# Predictions of a model fitted to DFT for real and hypothetical materials

Calculations on Ba₂GePd₆Sn in C2/m, monoclinic with ML-r²SCAN yield a G-modulus of 21.4 GPa.

With ML-r²SCAN, we obtain for Mg6In5Sn in Immm a G-modulus of 17.2 GPa.

With ML-r2SCAN+rVV10, we obtain for Mg₈Se₁₃Sr₉Te₄ in Pc, monoclinic a G-modulus of 23.4 GPa.

Calculations on RbDyHgTe3 in Cmcm with ML-r²SCAN yield a G-modulus of 11.9 GPa.

Calculations on O₁₈Sr₅V₆ in Pmmm, orthorhombic with ML-PBEsol yield a G-modulus of 117 GPa.

With ML-r²SCAN, we obtain for Co₁₄Cu₅Ni₅Sc₆ in Fm-3m, cubic a G-modulus of 62 GPa.

Calculations on Ag₅Bi₂O₆ in P-31m, trigonal with ML-r²SCAN yield a G-modulus of 15.4 GPa.

Calculations on Au₂SrW₃ in P6/mmm, hexagonal with ML-PBEsol yield a G-modulus of 65 GPa.